Estimates from a network trained on simulations for possibly hypothetical materials (not simulated directly):

- Si0.25Ge0.65625Sn0.09375/Si0.875Ge0.09375Sn0.03125 on Ge(110): ML-HSE06+SOC (remark: this method failed a lab check) valence-band offset (first layer minus the second layer) 0.44 eV
- AlAsSb (Sb fraction 0.1875)/AlGaSb (Al fraction 0.0625) heterojunction grown on GaSb(001): ML-HSE06+SOC (remark: this method failed a lab check) valence-band offset (first layer minus the second layer) -0.65 eV
- Zn0.625Cd0.375S0.625Se0.3125Te0.0625/HgZnSe (Hg fraction 0.0625) heterojunction grown on GaAs(001): ML-HSE06+SOC (remark: this method failed a lab check) valence-band offset (first layer minus the second layer) -0.17 eV
- InAlAs (In fraction 0.5625)/In0.125Al0.0625Ga0.8125As0.5Sb0.5 heterojunction grown on In0.8125Ga0.1875As(001): ML-HSE06+SOC (remark: this method failed a lab check) valence-band offset (first layer minus the second layer) -0.55 eV